Machine-learning estimates, not calculations

HfO2 (P21/c), interstitially diffusing Si with charge 0, monoclinic by estimated r2SCAN → kinetic barrier to long-range diffusion 2.15 eV
germanium, K on interstitial sites with charge +1 by estimated r2SCAN → kinetic barrier to long-range diffusion 1.34 eV
Al2O3, interstitial Cd with charge 0, θ-phase by ML-r2SCAN → migration barrier 0.6 eV
LiTaO3 (R3c), interstitial Au diffusion, rhombohedral, charge -1 by surrogate r2SCAN → diffusion barrier 1.17 eV
SiC, Cr_Si–V_Si pair, q = +1, 3C by estimated HSE06 → migration barrier 6.21 eV
ZnO (P63mc), -2 state of the Fe_Zn–V_Zn complex, wurtzite by surrogate HSE06 → energy barrier for diffusion (excluding formation) 1.13 eV
HfSiO4 (I41/amd), interstitial As with charge +1, zircon-type by surrogate r2SCAN → hopping barrier for long-range diffusion 0.77 eV
BN, La(i), q = +3, zinc-blende by estimated r2SCAN → migration energy 3.19 eV
zinc-blende CdTe, Y on Cd moving with a neighbouring V_Cd, q = -1 by ML-predicted r2SCAN → migration barrier 1.24 eV
ZrSiO4 (I41/amd), migration of interstitial Ga, zircon-type, charge +1 by ML-r2SCAN → kinetic barrier to long-range diffusion 0.19 eV
YOF, As interstitial in the -1 charge state, rhombohedral by ML-estimated HSE06 → migration barrier 1.14 eV
Ir, interstitial B atoms, fcc by ML-estimated r2SCAN → diffusion barrier 1.35 eV